Estimates for ideal, clean interfaces

With ML-estimated r2SCAN+rVV10, we obtain for Er2O2Se(0001)/MgV2O6(001) a work of separation of 1.04 J m⁻².
Calculations on the Nb(110)/Ta-terminated 211 MAX-structured Ta2AlC(0001) interface with ML-estimated r2SCAN+rVV10 (remark: this method has passed no lab check, and failed one on pairs that react) yield a work of separation of 5.3 J m⁻².
Calculations on KZnF3(110)/NdRhO3(001) with ML-estimated r2SCAN+rVV10 yield a work of separation of 1.86 J m⁻².
With ML-estimated r2SCAN+rVV10, we obtain for the Pb(001)/anti-CdI2-structured Ta2C(0001) interface (remark: this method has passed no lab check, and failed one on pairs that react) a work of separation of 2.56 J m⁻².
With ML-estimated r2SCAN+rVV10, we obtain for MoC(10-11)/FeP2(001) (remark: this method failed a lab check: work of separation) a work of separation of 3.62 J m⁻².
Calculations on PdAs2(110)/Co2Al9(001) with ML-estimated r2SCAN+rVV10 yield a work of separation of 2.28 J m⁻².
With ML-estimated r2SCAN+rVV10, we obtain for Sr3GaN3(0001)/cubic ZnS(111)B a work of separation of 1.39 J m⁻².
With ML-estimated r2SCAN+rVV10, we obtain for Cmce CoGe2(111) on I4/mcm Cr5B3(001) a work of separation of 4.68 J m⁻².
With ML-estimated r2SCAN+rVV10, we obtain for AlN(11-20)/SiO2(110) (I-42d) a work of separation of 1.85 J m⁻².
With ML-estimated r2SCAN+rVV10, we obtain for BaNbO3(110)/LaSn3(110) a work of separation of 1.03 J m⁻².
Calculations on KBr(100)/Ag3PS4(100) with ML-estimated r2SCAN+rVV10 yield a work of separation of 0.34 J m⁻².
With ML-estimated r2SCAN+rVV10, we obtain for the Ce(111)/delafossite-structured PtCoO2(01−12) interface (remark: this method has passed no lab check, and failed one on pairs that react) a work of separation of 3.58 J m⁻².
With ML-estimated r2SCAN+rVV10, we obtain for OsAs2(010)/ZnSe(110) a work of separation of 1.22 J m⁻².
With ML-estimated r2SCAN+rVV10, we obtain for P-421c Pd4S(001) on P6/mmm AlB2(0001) a work of separation of 4.88 J m⁻².
Calculations on V(110)/Cu3Al(021) with ML-estimated r2SCAN+rVV10 yield a work of separation of 3.9 J m⁻².
Calculations on Al(100)/Hf3Si2(110) with ML-estimated r2SCAN+rVV10 yield a work of separation of 3.54 J m⁻².
With ML-estimated r2SCAN+rVV10, we obtain for Ce(001) on TaN(10−10) (tungsten carbide structure) (remark: this method has passed no lab check, and failed one on pairs that react) a work of separation of 2.99 J m⁻².
Calculations on I4/mcm W5Si3(110) on P63/mmc La(0001) with ML-estimated r2SCAN+rVV10 yield a work of separation of 3.01 J m⁻².
With ML-estimated r2SCAN+rVV10, we obtain for Pm-3m LuMg(100) on Pm-3n Nb3Au(100) a work of separation of 3.49 J m⁻².
Calculations on NdHg(100)/Ti5Se4(110) with ML-estimated r2SCAN+rVV10 yield a work of separation of 1.7 J m⁻².
With ML-estimated r2SCAN+rVV10, we obtain for NbTe2(10-1)/TiRu(110) a work of separation of 1.9 J m⁻².
With ML-estimated r2SCAN+rVV10, we obtain for Bi2Te2Se(0001)/Ag2O3(110) a work of separation of 1.14 J m⁻².
Calculations on LaRh(001)/TaAs2(20-1) with ML-estimated r2SCAN+rVV10 yield a work of separation of 2.37 J m⁻².
With ML-estimated r2SCAN+rVV10, we obtain for the Ti(0001)/calcite-structured MgCO3(10−14) interface (remark: this method failed a lab check: a work of adhesion's change between two substrates) a work of separation of 1.6 J m⁻².
With ML-estimated r2SCAN+rVV10, we obtain for Hf3Ge2(110)/TiGa3(112) a work of separation of 3.15 J m⁻².
Calculations on Ir2P(111)/TeO2(110) with ML-estimated r2SCAN+rVV10 (remark: this method failed a lab check: work of separation) yield a work of separation of 1.51 J m⁻².
Calculations on CaZnF4(112)/cubic GeTe(111) with ML-estimated r2SCAN+rVV10 yield a work of separation of 0.4 J m⁻².
With ML-estimated r2SCAN+rVV10, we obtain for Fm-3m ZrC(100) on C2/c BiO2(11-1) (remark: this method failed a lab check: work of separation) a work of separation of 3.15 J m⁻².
Calculations on YPt3(100)/CuAu(110) with ML-estimated r2SCAN+rVV10 yield a work of separation of 3.35 J m⁻².
With ML-estimated r2SCAN+rVV10, we obtain for Cd(0001)/HfTe5(021) a work of separation of 0.4 J m⁻².
Calculations on KLaO2(10-14)/SrTiO3(110) with ML-estimated r2SCAN+rVV10 yield a work of separation of 0.63 J m⁻².
Calculations on Cu(001) on B-ended NbB2(0001) (aluminium diboride structure) with ML-estimated r2SCAN+rVV10 (remark: this method has passed no lab check, and failed one on pairs that react) yield a work of separation of 3.47 J m⁻².